Properties predicted by machine learning for known or invented materials (not calculations)

ML-r2SCAN predicts that the (101) surface of Ni2RhTe2 in P21/m has a work function of 4.6 eV.

ML-r2SCAN+rVV10 with HSE06 band edges gives orthorhombic SiS2(110)/cubic Si(110), fit 2 a VBM of SiS2 relative to Si of -2.0 eV.

ML-r2SCAN+rVV10 gives non-crystalline hafnium magnesium tungsten oxide (Hf0.77Mg0.12W0.11O1.99) (remark: a learned potential made the glass) a density of 8.5 g cm⁻³.

ML-r2SCAN with hybrid band edges gives Si3Ge with an amorphous Ge0.6Mg0.4O1.37N0.15 overlayer (remark: a learned potential made the glass; this method failed a lab check) a conduction band offset (Ge0.6Mg0.4O1.37N0.15 minus Si3Ge) of 0.8 eV.